# Machine-learning estimates for real and hypothetical materials (not calculations)

ML-r2SCAN+rVV10 with HSE06 band edges predicts that Ag(111) in contact with BaF$_2$(111) has an electron Schottky barrier of 3.6 eV.
ML-r2SCAN+rVV10 with HSE06 band edges predicts that Al(001) on C(111) (diamond structure) has an electron Schottky barrier of 4.0 eV.